- LaRuIrGe2 (I-4m2): ML-r²SCAN ω_p 4.23 eV
- Mn2CoAs2Pd2RhW (Cmm2): ML-r²SCAN ω_p 2.76 eV
- MgAlGa2Au8 (I4mm): ML-r²SCAN ω_p 6.37 eV
- NbCu2Hg2 (I4/mmm): ML-r²SCAN ω_p 5.65 eV
- Y6Mg22Zr (R3m): ML-r²SCAN ω_p 2.37 eV
- HfMn3 (P3m1): ML-r²SCAN ω_p 1.14 eV
- Y5Bi18Te3 (I4/m): ML-r²SCAN+rVV10 ω_p 3.41 eV
- Y2RhAgC (P4/mmm): ML-r²SCAN ω_p 3.89 eV
- La3AuGa5 (P-62m): ML-r²SCAN ω_p 2.58 eV
- Pd2Nb5W2N6 (R3m): ML-r²SCAN+rVV10 ω_p 3.37 eV
- Ba10Zn6Ga15Ag10Pt4 (P-1): ML-r²SCAN ω_p 2.60 eV
- SrCrN (P4/nmm): ML-r²SCAN+rVV10 ω_p 2.51 eV